Estimates for ideal, clean interfaces

Mg(0001) on an AlB2-type YSi2(11-20) substrate / ML-r²SCAN+rVV10 / W_sep: 1.24 J/m2
Fe3Si(111) on a CrB4(001) substrate / ML-r²SCAN+rVV10 / W_sep: 4.58 J/m2
cubic C(100) on an orthorhombic BiVO4(010) substrate / ML-r²SCAN+rVV10 / W_sep: 2.05 J/m2
CuAlSe2(110) on a perovskite CaSnO3(001) substrate / ML-r²SCAN+rVV10 / W_sep: 1.59 J/m2